C4H6CoO6 (R3m, rhombohedral) by ML-r2SCAN+U → shear modulus μ 15 GPa
Y6Sn7Te12SeS4 (R3, rhombohedral) by ML-r2SCAN+D4 → shear modulus μ 20 GPa
Cs3Sc15Cd2Ir4S32 (C2/c, monoclinic) by ML-DFT-r2SCAN → shear modulus μ 24 GPa
La6Ta4ReN13 (I4/mmm, tetragonal) by ML-DFT-r2SCAN → shear modulus μ 104 GPa
IrRh3Zn4 (P21/m, monoclinic) by ML-DFT-r2SCAN → shear modulus μ 78 GPa
Sr4Ag3Cd (Pmm2, orthorhombic) by ML-DFT-r2SCAN → shear modulus μ 13 GPa
Te2S3 (P21, monoclinic) by ML-r2SCAN+rVV10 → shear modulus μ 8 GPa
Ho5TiSb4Pd (I4/mmm, tetragonal) by ML-r2SCAN+rVV10 → shear modulus μ 43 GPa